Estimates, from a fitted model

For each compound: ML-estimated forbidden gap [eV]; ML-estimated Debye temperature [kelvin]; ML-estimated bulk modulus [GPa]; ML-estimated volume per atom [Å³ per atom]
Ba<sub>5</sub>Sr<sub>2</sub>Sb<sub>2</sub>WO<sub>7</sub> = 1.12 235 54 23.2
LaRbS3Sm2Te2 = 1.93 201 39.4 31.4
BaBi<sub>0.95</sub>B<sub>0.05</sub>ClO<sub>2</sub> = 3.65 199 40.2 21.5
Cu<sub>2</sub>MoSe<sub>4</sub> = 1.34 202 25.6 23.3
Cu<sub>1.96</sub>Zn<sub>0.99</sub>Te<sub>0.28</sub>Si<sub>0.592</sub>Ge<sub>0.148</sub>O<sub>4</sub> = 2.50 359 103 12.23
Tl<sub>0.9</sub>In<sub>0.91</sub>Sn<sub>0.09</sub>Se<sub>2</sub> = 1.61 150 24.8 28.1
TmO<sub>0.1</sub>N<sub>0.9</sub> = 1.96 456 183 13.79
CuSnSbS<sub>4</sub> = 1.02 237 40.7 22.0
Ba0.48Mg0.52O2 (I4/mmm) = 4.37 422 87 13.16
Hg<sub>0.8</sub>Cd<sub>0.2</sub>I<sub>2</sub> = 2.55 95.6 13.8 40.4
ErOCl<sub>0.1</sub>Br<sub>0.9</sub> = 5.53 233 47.2 19.73
Ba<sub>3</sub>CoO<sub>6</sub> (Cmmm) = 1.04 288 76 16.31
Cu<sub>2</sub>NiO<sub>3</sub> = 1.40 408 113 9.77
BaAl<sub>2</sub>Se<sub>6</sub>Ge = 2.54 223 34.9 26.6
Na<sub>2</sub>In<sub>3</sub>AgSe<sub>6</sub> = 1.81 183 33.9 26.4
Ag5ReO6 = 1.47 205 67 14.20
InHg<sub>4</sub>As<sub>1.1</sub>Br<sub>4.9</sub> = 2.24 119 21.8 30.4
Pr<sub>0.2</sub>Gd<sub>0.8</sub>InO<sub>3</sub> = 4.21 407 163 13.69
Sr3In2P4 = 1.36 280 51 26.7
Cd0.2Ga0.8Sb0.2Te0.8 = 1.09 186 35.3 29.4
Rb<sub>3</sub>Nb<sub>2</sub>SbS<sub>11</sub> = 1.99 197 18.7 26.9
Nd7S6F0.09Cl8.91 = 3.23 271 63 23.9
Cu2Zn0.51Cd0.49SnS4 = 1.40 286 69 20.6
HfS<sub>0.77</sub>Se<sub>1.23</sub> = 1.47 204 37.5 23.9